These calculated values have been blurred a little, so none is exact

{"compound": "monoclinic hafnium oxide", "system": "complex formed by a Ti atom occupying a Hf lattice site and a Zr atom occupying a Hf lattice site", "method": "approximate HSE06", "pairing energy (EF = Ev + Eg/2, energy cost of separating the pair) [eV]": 0.41}